ML-DFT-r2SCAN predicts that Y2Cu4La (I4/mmm) has a plasma frequency of 3.77 eV. ML-DFT-r2SCAN predicts that Zn5Cu4Fe (P4/mmm) has a plasma frequency of 6.96 eV. ML-DFT-r2SCAN predicts that Pd2La3Si (C2/m) has a plasma frequency of 2.12 eV. ML-r2SCAN, from the Fermi surface gives NiCu2Fe2Mg (Pmma) a mean plasma frequency of 4.93 eV. ML-DFT-r2SCAN predicts that Rh2Al10Mn3ZrCa6 (Pmmm) has a plasma frequency of 2.46 eV. ML-DFT-r2SCAN gives BiInCa3 (P-6m2) a plasma frequency of 1.86 eV. ML-DFT-r2SCAN predicts that SnHf11BaC4N4 (I4/m) has a plasma frequency of 2.88 eV. ML-DFT-r2SCAN predicts that AlNi3Y3 (Cmcm) has a plasma frequency of 3.05 eV. ML-DFT-r2SCAN predicts that RuTh (Cmcm) has a plasma frequency of 4.31 eV. ML-DFT-r2SCAN predicts that Y2Rh5SnB2 (P4/mbm) has a plasma frequency of 3.09 eV. ML-r2SCAN+U gives HfYS3 (P63cm) a plasma frequency of 2.14 eV. ML-DFT-r2SCAN predicts that AgSn3Te4 (Pm-3m) has a plasma frequency of 4.14 eV. ML-DFT-r2SCAN gives CuBa2P2 (C2/m) a plasma frequency of 0.29 eV. ML-DFT-r2SCAN predicts that FeNb3S6 (P6322) has a plasma frequency of 1.57 eV. ML-DFT-r2SCAN predicts that Zn2CoSi (P4/nmm) has a plasma frequency of 5.42 eV. ML-DFT-r2SCAN predicts that Co22Pt6Si (Fm-3m) has a plasma frequency of 4.53 eV.